# Machine-learning estimates for possibly hypothetical materials

## crystalline W3YC4 on amorphous ZrO2
ML-DFT-r2SCAN results
remark: a learned potential made the glass; this method failed a lab check
effective work function: 3.9 eV